Surrogate-model predictions

We ran estimated DFT-HSE06 on the (Li_B + Co_i) complex in c-BN and found that its complex binding energy ((Li_B–Co_i)⁰ formed from Li_B²⁻ + Co_i²⁺, positive if bound) is 3.8 eV.